| Formula | Space group | Theory | Absorption cross section per unit volume of a small sphere in water from 400 to 700 nm [μm²/μm³] |
|---|---|---|---|
| NiCo3Ga4 | Pm | ML-r²SCAN | 18 |
| Sc3Au2Ga3 | P-3 | ML-r²SCAN | 17 |
| RbBa₂Ti₁₀GaO₂₀ | Fm3̄m, #225 | ML-r²SCAN | 4.9 |
| Cu₄Au₃Zn | C2/m, #12 | ML-r²SCAN | 27 |
| Ti₂In₄Co₃Ni₂Sn₄ | I4/mmm, #139 | ML-r²SCAN | 12 |
| AuZr₄ | I4/m, #87 | ML-r²SCAN | 15 |
| NiPt₃Sn | P3₁21, #152 | ML-r²SCAN | 16 |
| Ti2IrPd2PtSb2 | P-4m2 | ML-r²SCAN | 11 |
| Ti15Al12Co2Rh4 | Cmmm | ML-r²SCAN | 14 |
| Ca₅GeIn₆ | Immm, #71 | ML-r²SCAN | 20 |
| Zr₄NbSi₂Ir | Amm2, #38 | ML-r²SCAN | 14 |
| Hf₂Nb₄C₉ | Imm2, #44 | ML-r²SCAN | 13 |
| Ag5Au3Si2 | P4/mmm | ML-r²SCAN | 18 |
| La2Au3B5 | C2 | ML-r²SCAN | 17 |
| BaCaAl₃GaCu₄ | P3̄m1, #164 | ML-r²SCAN | 20 |
| MgHfZrIr₂ | I4̄m2, #119 | ML-r²SCAN | 13 |
| Tl2AgCuF8 | P-1 | ML-r²SCAN | 10 |
| Ti4Fe5Rh | P4/mmm | ML-r²SCAN | 12 |
| Sc₅S₆ | P3̄1c, #163 | ML-r²SCAN | 11 |
| LaPdGa₂Al₄ | P4/mmm, #123 | ML-r²SCAN | 13 |
| CuBiSb₂Se₄ | P4̄3m, #215 | ML-r2SCAN+rVV10 | 12 |
| Sr₂Mg₃Sn₆ | P6̄2m, #189 | ML-r²SCAN | 10 |
| Y4Mg4P4IrRh3 | F-43m | ML-r²SCAN | 16 |
| Ca₂Au₃Ga₅ | P3̄, #147 | ML-r²SCAN | 16 |